These calculated values have been blurred a little, so none is exact

Calculations on an yttrium–lanthanum defect pair (Y$_{Hf}$–La$_{Hf}$) in monoclinic HfO$_{2}$ with approximate DFT-HSE06 (remark: the host may rearrange around La_Hf–Y_Hf(0)) yield a (0/2−) transition level above the valence band of 1.39 eV.